Q: What does ML-r²SCAN with HSE06's shift give for amorphous Ti71Cr16Si13 oxide (remark: a learned potential made the glass; this method failed a lab check)?
A: The predicted E_Tauc is 3.9 eV.

Task: estimate the ML-r²SCAN with HSE06's shift result for a-Ti0.74Ta0.16Zr0.05Al0.05O2.055 (remark: a learned potential made the glass; this method failed a lab check).
Answer: predicted E_Tauc 4.1 eV

Task: estimate the ML-r²SCAN with HSE06's shift result for a-Al0.52La0.48OxNy (N/(N+O) = 0.07) (remark: a learned potential made the glass; this method failed a lab check).
Answer: predicted E_Tauc 4.7 eV

Q: What does ML-r²SCAN with HSE06's shift give for a-Ga28Ge22Te50 (remark: a learned potential made the glass; this method failed a lab check)?
A: The predicted E_Tauc is 0.8 eV.

Q: What does ML-r²SCAN with HSE06's shift give for amorphous W17Te69Se14 (remark: a learned potential made the glass; this method failed a lab check)?
A: The predicted E_Tauc is 0.9 eV.

Q: What does ML-r²SCAN with HSE06's shift give for a-La0.63Al0.37OxNy (N/(N+O) = 0.22) (remark: a learned potential made the glass; this method failed a lab check)?
A: The predicted E_Tauc is 3.6 eV.

Q: What does ML-r²SCAN with HSE06's shift give for a-Ge31Se34Te35 (remark: a learned potential made the glass; this method failed a lab check)?
A: The predicted E_Tauc is 0.9 eV.

Q: What does ML-r²SCAN with HSE06's shift give for a-Hf0.56La0.44OxNy (N/(N+O) = 0.37) (remark: a learned potential made the glass; this method failed a lab check)?
A: The predicted E_Tauc is 3.4 eV.